Estimated by a model fitted to DFT

{"compound": "hexagonal GaN (11-20) deposited on cubic CsPbCl3 (110)", "method": "ML-r2SCAN+rVV10", "W_sep [J m⁻²]": 0.59}
{"compound": "hexagonal Pd2Ge (10-10) deposited on monoclinic ZrO2 (11-1)", "method": "ML-r2SCAN+rVV10", "remark": "this method failed a lab check: work of separation", "W_sep [J m⁻²]": 1.14}
{"compound": "scheelite-type CaZnF4 (101) deposited on cubic Mg2Sn (110)", "method": "ML-r2SCAN+rVV10", "W_sep [J m⁻²]": 1.59}
{"compound": "orthorhombic LaScO3 (001) deposited on cubic ZnSe (110)", "method": "ML-r2SCAN+rVV10", "W_sep [J m⁻²]": 1.07}
{"compound": "hexagonal NbAu2 (10-10) deposited on hexagonal Pd2Si (10-10)", "method": "ML-r2SCAN+rVV10", "W_sep [J m⁻²]": 4.11}
{"compound": "fcc Pt (110) deposited on tetragonal WB (001)", "method": "ML-r2SCAN+rVV10", "W_sep [J m⁻²]": 4.64}
{"compound": "orthorhombic BaAg2 (011) deposited on β-Mo2N (101)", "method": "ML-r2SCAN+rVV10", "W_sep [J m⁻²]": 2.07}
{"compound": "orthorhombic ZrGe2 (010) deposited on rhombohedral YOF (0001)", "method": "ML-r2SCAN+rVV10", "remark": "this method failed a lab check: work of separation", "W_sep [J m⁻²]": 0.62}
{"compound": "fcc Rh (111) deposited on orthorhombic Cs2S3 (110)", "method": "ML-r2SCAN+rVV10", "remark": "this method failed a lab check: work of separation", "W_sep [J m⁻²]": 1.05}
{"compound": "monoclinic NbSb2 (20-1) deposited on tetragonal CsN3 (112)", "method": "ML-r2SCAN+rVV10", "remark": "this method failed a lab check: work of separation", "W_sep [J m⁻²]": 0.44}
{"compound": "Pt(111) on Sr-ended SrZrO3(101) (orthorhombic perovskite structure)", "method": "ML-r2SCAN+rVV10", "remark": "this method failed a lab check: a work of adhesion's change between two substrates", "W_sep [J m⁻²]": 1.22}
{"compound": "tetragonal MnIr (101) deposited on hexagonal PbI2 (0001) [4H polytype]", "method": "ML-r2SCAN+rVV10", "remark": "this method failed a lab check: work of separation", "W_sep [J m⁻²]": 0.62}